1. amorphous zirconia with a crystalline Mo3WC4 overlayer: ML-r2SCAN (remark: a learned potential made the glass; this method failed a lab check) WF_eff 4.22 eV
2. amorphous alumina with a Ti3Fe overlayer, with 4.5 O/nm² at the interface: ML-r2SCAN (remark: a learned potential made the glass; this method failed a lab check) WF_eff 3.74 eV
3. amorphous zirconia with a RhGa overlayer, with 4.5 O/nm² at the interface: ML-r2SCAN (remark: a learned potential made the glass; this method failed a lab check) WF_eff 4.92 eV
4. amorphous zirconia with a Zn3Mo overlayer: ML-r2SCAN (remark: a learned potential made the glass; this method failed a lab check) WF_eff 3.91 eV
5. amorphous alumina with a crystalline MoTi overlayer, with 4.5 O/nm² at the interface: ML-r2SCAN (remark: a learned potential made the glass; this method failed a lab check) WF_eff 4.09 eV
6. amorphous zirconia with a largely disordered HfPt overlayer, with 2 O/nm² at the interface: ML-r2SCAN (remark: a learned potential made the glass; this method failed a lab check) WF_eff 3.61 eV
7. amorphous zirconia with a crystalline Zr3TiN4 overlayer, with 7 O/nm² at the interface: ML-r2SCAN (remark: a learned potential made the glass; this method failed a lab check) WF_eff 4.39 eV
8. amorphous hafnium oxide with a Ti3Y overlayer: ML-r2SCAN (remark: a learned potential made the glass; this method failed a lab check) WF_eff 3.35 eV
9. La3Ir on amorphous HfSiO4 with 4.5 O/nm² between them: ML-r2SCAN (remark: a learned potential made the glass; this method failed a lab check) WF_eff 3.65 eV
10. amorphous alumina with a crystalline ZrWC2 overlayer, with 7 O/nm² at the interface: ML-r2SCAN (remark: a learned potential made the glass; this method failed a lab check) WF_eff 4.48 eV
11. amorphous alumina with a Re3Ta overlayer: ML-r2SCAN (remark: a learned potential made the glass; this method failed a lab check) WF_eff 4.09 eV
12. crystalline Cd on amorphous Al2O3 with 7 O/nm² between them: ML-r2SCAN (remark: a learned potential made the glass; this method failed a lab check) WF_eff 5.26 eV